# Learned estimates of DFT results for real and hypothetical materials (not calculations)

triclinic Ca3ScIn5Ru6Pt9 [No. 1] by ML-r2SCAN -> elastic tensor component C44 62 GPa